Approximate values from a learned model for known or invented materials (not simulated directly).

With ML-DFT (r2SCAN), we obtain for tetragonal La2CoAu3Ga4 (space group P-4m2) a shear modulus G of 34.6 GPa.

Calculations on hexagonal KU2Ag3Br8Cl4 (space group P6_3mc) with ML-r²SCAN+U yield a me* of 22.4 m₀.

With ML-r²SCAN with HSE06's shift, we obtain for amorphous Ge7Te45Se48 (remark: a learned potential made the glass; this method failed a lab check) an estimated Tauc optical gap of 0.83 eV.

With ML-DFT (r2SCAN), we obtain for CaAgTeCl (space group P-1) (remark: without LO-TO splitting) an ω_max(Γ) of 216 1/cm.

Calculations on trigonal Bi8W7Se14S12 (space group P3) with ML-G0W0 with spin-orbit coupling yield an estimated band gap of 0.65 eV.

With ML-DFT (r2SCAN), we obtain for RhGa on AlSb(001) a specific interfacial energy of 0.38 J/m2.

Calculations on tetragonal BaRhAl3 (space group P4_1) with ML-DFT (r2SCAN) yield a bare plasma frequency ωpl of 1.82 eV.

With ML-r²SCAN+rVV10, we obtain for monoclinic Ba3MgTl2Bi2Se8 (space group C2) a mean κ_lat at 300 K with no phonon–isotope scattering (r2SCAN phonon BTE) of 0.53 W/(m K).

Calculations on R-3m RbLuS2(10-14) on Fm-3m Ag(110) with ML-r²SCAN+rVV10 (remark: this method failed a lab check) yield an ideal work of separation of 0.93 J/m2.

Calculations on monoclinic K2Na2VMo3O12 (space group Cc) with ML-DFT (r2SCAN) yield a direction-averaged coefficient of linear thermal expansion (CLTE) at 300 K of 14.4 10⁻⁶/K.

Calculations on Na in Al at 450 K with ML-DFT (r2SCAN) yield a free energy of grain boundary segregation of -0.84 eV.

Calculations on the Li2TeO3 homobilayer with ML-r²SCAN+rVV10 (remark: this method failed a lab check) yield a W_sep of 0.274 J/m2.

With ML-DFT (r2SCAN), we obtain for a (121)-oriented surface of tetragonal TcIr4 (space group I4/m) a WF of 5.37 eV.

Calculations on the junction between AlxGa1−xSb (x = 0.0625) and Al0.25Ga0.75P0.6875Sb0.3125 on a (001) GaSb substrate with ML-HSE06+SOC (remark: this method failed a lab check) yield a conduction band step from the first layer to the second layer of -0.32 eV.

With ML-DFT (r2SCAN), we obtain for a (0001)-oriented surface of rhombohedral Sr2Pd12Cu5 (space group R-3m) an adsorption energy E_ads of F at the r2SCAN level of -0.93 eV.

Calculations on the junction between InxAl1−xAs (x = 0.8125) and Al0.875Ga0.125As0.3125Sb0.6875 on a (001) GaSb substrate with ML-HSE06+SOC (remark: this method failed a lab check) yield a conduction band step from the first layer to the second layer of 0.97 eV.

Calculations on orthorhombic HfTe (space group Pnma) with ML-PBEsol+SOC yield an electron-phonon resistivity at 300 K of 71 micro-ohm cm.

Calculations on orthorhombic Ag6AsF12 (space group Cccm) with ML-DFT (r2SCAN) yield a shear modulus G of 8.9 GPa.

With ML-DFT (r2SCAN), we obtain for W3Mn20C6 (space group R-3m) a B0 of 136 GPa.

Calculations on a Gd-for-Ag substitution (Gd_Ag) in monoclinic Ag2Al2Te3Se (space group C2) with ML-hybrid DFT (HSE06) (remark: further charges may be stable; 4f levels left out) yield a donor level (0/+1) above Ev of 1.61 eV.

With ML-DFT (r2SCAN), we obtain for monoclinic Si2Bi3H (space group Cc) a formation energy from the elements of 0.15 eV per atom.

With ML-DFT (r2SCAN), we obtain for orthorhombic V8Cr3H22 (space group Pmm2) a shear modulus G of 84 GPa.

Calculations on trigonal SrAlSiF (space group P3m1) with ML-DFT (r2SCAN) yield a high-frequency dielectric constant ε∞ (r2SCAN) of 8.9.

Calculations on a film of CoAl(110) on LaGaO3(010) with ML-r²SCAN+rVV10 (remark: this method failed a lab check) yield an ideal work of separation of 2.34 J/m2.